At the ML-r²SCAN level, NbW14Mo (Cmmm) shows a resistivity × MFP, worst axis of 9.9 ×10⁻¹⁶ Ω m².
According to ML-r²SCAN, ScTi3Zr4N8 (R-3m) has a resistivity × MFP, worst axis of 9.1 ×10⁻¹⁶ Ω m².
At the ML-r²SCAN level, MgZn6Mn6 (Immm) shows a resistivity × MFP, worst axis of 30.3 ×10⁻¹⁶ Ω m².
According to ML-r²SCAN, HfGa (P4/mmm) has a resistivity × MFP, worst axis of 12.5 ×10⁻¹⁶ Ω m².